Machine-learning estimates, not calculations

| Compound | Method | Remark | W_sep [J/m2] |
|---|---|---|---|
| Pm-3m LaB6(111)/P6_3/mmc Ti2GaN(0001) interface | ML-estimated r2SCAN+rVV10 | - | 3.9 |
| Pm-3n W(110)/P2_1/m TiS3(001) interface | ML-estimated r2SCAN+rVV10 | this method failed a lab check: work of separation | 3.8 |
| P63/mmc Zr2InN(0001) on P63/mmc BN(0001) | ML-estimated r2SCAN+rVV10 | this method failed a lab check: work of separation | 0.5 |
| Fm-3m La(110)/P6_3/mmc Ti2GaN(0001) interface | ML-estimated r2SCAN+rVV10 | - | 2.7 |
| Pm-3m Sc3InN(110) on Fm-3m CaF2(110) | ML-estimated r2SCAN+rVV10 | this method failed a lab check: work of separation | 1.1 |
| MgSiN2(100) with a CoAl(110) overlayer | ML-estimated r2SCAN+rVV10 | this method failed its lab check | 2.2 |
| Fm-3m YH2(111)/Pmmn Cu3Sn(100) interface | ML-estimated r2SCAN+rVV10 | - | 1.6 |
| P4/mmm Ba2Nb5O9(001)/I4/mmm Ba2ZrO4(001) interface | ML-estimated r2SCAN+rVV10 | this method failed a lab check: work of separation | 2.5 |
| diamond-structured C(111) with a Ce(001) overlayer | ML-estimated r2SCAN+rVV10 | this method failed its lab check | 2.1 |
| Cmc2_1 MoP2(010)/P4_2/mnm Bi2MgO6(100) interface | ML-estimated r2SCAN+rVV10 | this method failed a lab check: work of separation | 3.5 |
| F-43m NiMnSb(100) on Pm-3m KTaO3(100) | ML-estimated r2SCAN+rVV10 | this method failed a lab check: work of separation | 1 |
| Pm-3m FeRh(111)/P-3m1 Ni2In3(0001) interface | ML-estimated r2SCAN+rVV10 | - | 3.4 |
| Im-3m V(110)/I4/mmm La2BiO2(103) interface | ML-estimated r2SCAN+rVV10 | - | 2.3 |
| Fm-3m NbN(100)/Pnma Nb2C(100) interface | ML-estimated r2SCAN+rVV10 | - | 3 |
| Hf(0001) on ReO3(110) (rhenium trioxide structure) | ML-estimated r2SCAN+rVV10 | this method has passed no lab check, and failed one on pairs that react | 4.3 |
| P6/mmm NbAu2(10-10)/I4/mcm CuAl2(101) interface | ML-estimated r2SCAN+rVV10 | - | 3.6 |
| I4_1/amd YSi2(001)/P6_3/mmc MoSe2(0001) interface | ML-estimated r2SCAN+rVV10 | this method failed a lab check: work of separation | 0.4 |
| P4/mmm NbIr(101)/P4/mbm Hf3Si2(100) interface | ML-estimated r2SCAN+rVV10 | - | 4.5 |
| I4/mmm Hf3Te2(001)/R32 Ni3S2(01-12) interface | ML-estimated r2SCAN+rVV10 | - | 1 |
| Fm-3m Au(111)/Pnma PtGe(001) interface | ML-estimated r2SCAN+rVV10 | - | 2 |
| Imma BaAg2(112)/P4_2/mnm RuO2(100) interface | ML-estimated r2SCAN+rVV10 | - | 2.4 |
| Fm-3m CoO(100)/I-42d MgGeP2(001) interface | ML-estimated r2SCAN+rVV10 | - | 0.7 |
| P6/mmm LaCu2(0001) on I41/amd ThCl4(100) | ML-estimated r2SCAN+rVV10 | this method failed a lab check: work of separation | 0.7 |
| Li-terminated LiAlO2(101) with an AgMg(110) overlayer | ML-estimated r2SCAN+rVV10 | this method failed a lab check: a work of adhesion's change between two substrates | 0.7 |